Estimated by a model fitted to DFT

| Formula | Symmetry | Case | Functional | Remark | Result |
|---|---|---|---|---|---|
| wurtzite ZnO | P63mc | Ga on Zn's site next to interstitial Be | ML-hybrid DFT (HSE06) | shallow levels aren't counted | (+1/+3) thermodynamic transition level above the valence band edge 2.35 eV |
| α-Al2O3 | R-3c | Li on Al's site next to S on O's site | ML-predicted hybrid DFT (HSE06) | shallow levels aren't counted | (+4/+5) thermodynamic transition level above the valence band edge 0.18 eV |
| ZB GaAs | - | silicon-for-gallium substitution next to an interstitial nitrogen atom | ML-hybrid DFT (HSE06) | shallow levels aren't counted | (0/+1) thermodynamic transition level above the valence band edge 0.14 eV |
| c-BN | - | beryllium-for-boron substitution next to a phosphorus-for-boron substitution | estimated hybrid DFT (HSE06) | shallow levels aren't counted | (-1/+1) thermodynamic transition level above the valence band edge 4.94 eV |
| diamond cubic Si | Fd-3m | interstitial cobalt atom next to a silicon self-interstitial | ML-hybrid DFT (HSE06) | shallow levels aren't counted | (-1/0) thermodynamic transition level above the valence band edge 0.95 eV |
| monoclinic ZrO2 | - | gallium-for-zirconium substitution next to a tellurium-for-oxygen substitution | ML-hybrid DFT (HSE06) | shallow levels aren't counted | (+1/+3) thermodynamic transition level above the valence band edge 1.53 eV |
| cubic diamond (C) | - | gallium substitutional next to a nitrogen substitutional | ML-hybrid DFT (HSE06) | shallow levels aren't counted | (-2/-1) thermodynamic transition level above the valence band edge 5.23 eV |
| ordered Hf0.5Zr0.5O2 | Pc | iron-for-hafnium substitution next to a lanthanum-for-hafnium substitution, atomically ordered alloy | surrogate hybrid DFT (HSE06) | shallow levels aren't counted | (+1/+2) thermodynamic transition level above the valence band edge 0.4 eV |
| polar orthorhombic HfO2 | Pca2_1 | tungsten-for-hafnium substitution next to a zirconium-for-hafnium substitution | ML-predicted hybrid DFT (HSE06) | shallow levels aren't counted | (0/+1) thermodynamic transition level above the valence band edge 3.46 eV |
| InGaZnO4 | P2/m | Li on In's site next to Re on In's site, an ordered alloy | ML-estimated hybrid DFT (HSE06) | shallow levels aren't counted | (-1/0) thermodynamic transition level above the valence band edge 2.85 eV |
| zinc-blende SiC | - | barium-for-silicon substitution next to a carbon antisite on the silicon site | surrogate hybrid DFT (HSE06) | shallow levels aren't counted | (+1/+2) thermodynamic transition level above the valence band edge 0.1 eV |
| bixbyite In2O3 | - | gallium-for-indium substitution next to an interstitial manganese atom | estimated hybrid DFT (HSE06) | shallow levels aren't counted | (+2/+3) thermodynamic transition level above the valence band edge 1.39 eV |